Compound  Symmetry  System  Method  Remark  Result
Sn–C–O glass (51 at.% Sn, 38 at.% C and 11 at.% O, density 2.331 g/cm³)  -  -  ML-DFT (r2SCAN)  a learned potential made the glass  low-frequency dielectric constant 19.7
Nd2Ta2O7I2  C2/m, monoclinic  -  ML-DFT (r2SCAN)  without LO-TO splitting  ω_max(Γ) 858 1/cm
Ni11NbO8(BO3)4  Pm, monoclinic  -  ML-r²SCAN+U+rVV10  without LO-TO splitting  ω_max(Γ) 1403 1/cm
RbFr2CdF5  Immm  -  ML-hybrid DFT (HSE06)  -  predicted band-gap energy 5.84 eV
Al0.875Ga0.125As/In0.3125Al0.5Ga0.1875As heterojunction, strained to GaAs (110)  -  -  ML-HSE06 + spin-orbit coupling  this method failed a lab check  valence band offset (Al0.875Ga0.125As relative to In0.3125Al0.5Ga0.1875As) -0.37 eV
BaO-terminated BaTiO3 (001)/Ni (001) interface  -  -  ML-r²SCAN+rVV10 with HSE06 band edges  -  Schottky barrier Φn 1.21 eV
Tl2NiAsF6  P-1, triclinic  -  ML-hybrid DFT (HSE06)  -  electronic part of the relative permittivity (εel) 3.56
Rb2InAlSe4  P4/nbm  temperature: 300  ML-r²SCAN+rVV10  -  κL (avg., isotopically pure, 300 K, r2SCAN-BTE) 1.58 W/m-K
Ca6N2S3  R-3c, rhombohedral  -  ML-DFT (r2SCAN)  -  static εr 14.3
B7ScSb8O32  C2, monoclinic  -  ML-DFT (r2SCAN)  -  ΔHf -1.96 eV/atom
Sr5Y3Sb4Au3Se9S8  C2/m  -  ML-r²SCAN+rVV10  -  electron effective mass m* 0.33 m0
LaAcO2Se  C2/c, monoclinic  -  ML-evGW0  -  predicted band-gap energy 4.49 eV
P63/m Si3N4(11-20) on I-42d AgAlSe2(101)  -  -  ML-r²SCAN+rVV10  this method failed a lab check  interface separation energy 1.62 J/m2
Mg14HfAl  P4/mmm  (101) surface  ML-RPBE  -  OH adsorption energy (RPBE) -1.64 eV
Al0.5625Ga0.4375As0.1875Sb0.8125/Zn0.625Mg0.375Se0.1875Te0.8125 heterojunction, strained to InP (001)  -  -  ML-HSE06 + spin-orbit coupling  this method failed a lab check  conduction band offset (Zn0.625Mg0.375Se0.1875Te0.8125 relative to Al0.5625Ga0.4375As0.1875Sb0.8125) 0.09 eV
SnTaN3  Pcca, orthorhombic  -  ML-DFT (r2SCAN)  -  ΔHf -0.51 eV/atom